Estimates from a network trained on simulations for possibly hypothetical materials (not simulated directly)

P63/mmc Zr3Al3C5(0001) on R-3m Bi2Te3(0001) by ML-r2SCAN+rVV10 with HSE06 band edges (remark: this method failed a lab check) → φ_Bn -0.84 eV
rhombohedral Sb₂TeSe₂ (0001) contacted by rhombohedral PdCoO₂ (011̄5) by ML-r2SCAN+rVV10 with HSE06 band edges (remark: this method failed a lab check) → φ_Bn -0.17 eV
Fm-3m Pt(100) on F-43m SiGe(110) by ML-r2SCAN+rVV10 with HSE06 band edges (remark: this method failed a lab check) → φ_Bn 0.82 eV
tetragonal SnO (001) contacted by hexagonal Ti (101̄1) by ML-r2SCAN+rVV10 with HSE06 band edges (remark: this method failed a lab check) → φ_Bn -0.06 eV
orthorhombic P (010) contacted by tetragonal Sr₂Nb₅O₉ (001) by ML-r2SCAN+rVV10 with HSE06 band edges (remark: this method failed a lab check) → φ_Bn 0.14 eV
monoclinic HfS₃ (001) contacted by orthorhombic Pt₂Ge₃ (100) by ML-r2SCAN+rVV10 with HSE06 band edges (remark: this method failed a lab check) → φ_Bn 0.24 eV
Fm-3m NbN(100) on R-3m Ba3P2O8(0001) by ML-r2SCAN+rVV10 with HSE06 band edges (remark: this method failed a lab check) → φ_Bn 3.35 eV
cubic Li₂S (111) contacted by cubic Ag (111) by ML-r2SCAN+rVV10 with HSE06 band edges (remark: this method failed a lab check) → φ_Bn 2.14 eV
monoclinic InGa₃N₄ (010) [wurtzite (11-20)] contacted by cubic Pt (100) by ML-r2SCAN+rVV10 with HSE06 band edges (remark: this method failed a lab check) → φ_Bn 0.72 eV
rhombohedral RbNdSe₂ (0001) contacted by hexagonal La (0001) by ML-r2SCAN+rVV10 with HSE06 band edges (remark: this method failed a lab check; 4f levels left out) → φ_Bn 2.32 eV
orthorhombic SrCO₃ (100) contacted by hexagonal Mg (0001) by ML-r2SCAN+rVV10 with HSE06 band edges (remark: this method failed a lab check) → φ_Bn 1.74 eV
orthorhombic CaMnO₃ (010) contacted by cubic NbN (100) by ML-r2SCAN+rVV10 with HSE06 band edges (remark: this method failed a lab check) → φ_Bn -0.22 eV
orthorhombic BaSiO₃ (001) contacted by tetragonal TiAlN₂ (001) [rock salt (100)] by ML-r2SCAN+rVV10 with HSE06 band edges (remark: this method failed a lab check) → φ_Bn 0.45 eV
rhombohedral TeO₃ (101̄1) contacted by cubic Al (100) by ML-r2SCAN+rVV10 with HSE06 band edges (remark: this method failed a lab check) → φ_Bn -0.40 eV
cubic BAs (110) contacted by orthorhombic NiSb₂ (110) by ML-r2SCAN+rVV10 with HSE06 band edges (remark: this method failed a lab check) → φ_Bn 1.45 eV
cubic RuS₂ (100) contacted by hexagonal Mg (101̄1) by ML-r2SCAN+rVV10 with HSE06 band edges (remark: this method failed a lab check) → φ_Bn 0.12 eV
cubic ErAuSn (110) contacted by hexagonal NiSb (0001) by ML-r2SCAN+rVV10 with HSE06 band edges (remark: this method failed a lab check; 4f levels left out) → φ_Bn 0.20 eV
tetragonal Ag₂ZnSnS₄ (001) contacted by cubic Ca (100) by ML-r2SCAN+rVV10 with HSE06 band edges (remark: this method failed a lab check) → φ_Bn 0.15 eV
tetragonal Sr₄P₂O (110) contacted by trigonal PtSe₂ (0001) by ML-r2SCAN+rVV10 with HSE06 band edges (remark: this method failed a lab check) → φ_Bn 1.70 eV
orthorhombic GeSe (100) contacted by monoclinic NbSb₂ (001), lattice match 3 by ML-r2SCAN+rVV10 with HSE06 band edges (remark: this method failed a lab check) → φ_Bn 0.45 eV
cubic KTaO₃ (110) contacted by orthorhombic V₃B₄ (001) by ML-r2SCAN+rVV10 with HSE06 band edges (remark: this method failed a lab check) → φ_Bn -0.14 eV
orthorhombic ZnSb (100) contacted by monoclinic NbAs₂ (101̄) by ML-r2SCAN+rVV10 with HSE06 band edges (remark: this method failed a lab check) → φ_Bn 0.61 eV
TiO₂ (112) [I4₁/amd] contacted by cubic YPt₃ (100) by ML-r2SCAN+rVV10 with HSE06 band edges (remark: this method failed a lab check) → φ_Bn 0.25 eV
P6222 TaGe2(10-10) on Pnma Cd2GeAs4(001) by ML-r2SCAN+rVV10 with HSE06 band edges (remark: this method failed a lab check) → φ_Bn 0.60 eV
cubic SrF₂ (110) contacted by cubic ScPd₃ (110) by ML-r2SCAN+rVV10 with HSE06 band edges (remark: this method failed a lab check) → φ_Bn 2.02 eV
cubic Th₃P₄ (100) contacted by tetragonal MoO₂ (100) by ML-r2SCAN+rVV10 with HSE06 band edges (remark: this method failed a lab check) → φ_Bn 0.27 eV
orthorhombic GdAlO₃ (100) contacted by rhombohedral NiS (022̄1) by ML-r2SCAN+rVV10 with HSE06 band edges (remark: this method failed a lab check; 4f levels left out) → φ_Bn 3.56 eV
trigonal CaMg₂Bi₂ (0001) contacted by cubic YZn (110) by ML-r2SCAN+rVV10 with HSE06 band edges (remark: this method failed a lab check) → φ_Bn 0.46 eV
Pm-3n V3Si(110) on P21/c ZrO2(110) by ML-r2SCAN+rVV10 with HSE06 band edges (remark: this method failed a lab check) → φ_Bn 0.97 eV
P-3m1 Ta2C(01-11) on P63/mmc BaAgSb(0001) by ML-r2SCAN+rVV10 with HSE06 band edges (remark: this method failed a lab check) → φ_Bn 0.83 eV
I4/m Hf5Te4(110) on Pm-3m RbAu(110) by ML-r2SCAN+rVV10 with HSE06 band edges (remark: this method failed a lab check) → φ_Bn -0.11 eV
tetragonal Ba₂ZrO₄ (001) contacted by monoclinic TaSb₂ (001) by ML-r2SCAN+rVV10 with HSE06 band edges (remark: this method failed a lab check) → φ_Bn 0.46 eV